Please note that all values here are machine-learned estimates of the indicated method's results, not actual calculations or measurements. Some random noise has been added.

The surrogate r2SCAN+rVV10 data give the relaxed work of adhesion for Sb(0001) on CuAl2-type Ta2Si(101) with 1.2e15 N atoms per square centimetre where the two meet (remark: this method has passed no lab check, and failed one on pairs that react) as 0.37 J/m2.
For an overlayer of Au(111) on MnP-type PdSi(111) with 12.8 atoms/nm² of S at the buried interface (remark: not checked against measurements), the work of adhesion (energy per area to part the interface into relaxed surfaces, leaving the impurity where the energy is lower) at the surrogate r2SCAN level of theory is 0.3 J/m2.
For the relaxed separation work (lower of the values for leaving the impurity on the film or on the substrate) of an overlayer of Cr(110) on MgO(110) (rock salt structure) with H at a dose of 6.7e14 cm^-2 at the buried interface (remark: not checked against measurements), surrogate r2SCAN yields about 1.5 J/m².
With the surrogate r2SCAN+rVV10 functional, the relaxed separation work for Pb(111) deposited over 2.8 atoms/nm² of S on Al-ended 211 MAX-type Ti2AlC(0001) (remark: this method has passed no lab check, and failed one on pairs that react) works out to 0.7 J/m².
In the case of Ir(111) bonded to BaO-ended cubic perovskite-type BaSnO3(001) with 8.8e14 atoms/cm² of F in between (remark: not checked against measurements), the film-substrate work of separation (including relaxation, with the impurity remaining on the surface where it is more stable) from surrogate r2SCAN is about 1.0 J/m2.
The surrogate r2SCAN+rVV10 prediction for the relaxed work of separation of an interface holding C at a dose of 1.1e15 cm^-2 between Ir(111) and ZrO2(111) (baddeleyite structure) (remark: this method failed a lab check: a work of adhesion's change between two substrates) is 1.0 J/m².
The short answer is that the surrogate r2SCAN relaxed work of separation for AlF3(01-12) (rhombohedral trifluoride structure) covered first with Cr at 0.20 monolayer coverage and then with Pt(111) (remark: not checked against measurements) is 0.5 J/m2.
The relaxed separation work obtained with surrogate r2SCAN+rVV10 for the Pt(111)/YOF(0001) (rhombohedral oxyfluoride structure) interface with a sheet density of 9.2e14 B atoms per cm² (remark: this method failed a lab check: a work of adhesion's change between two substrates) is 0.5 J/m2.
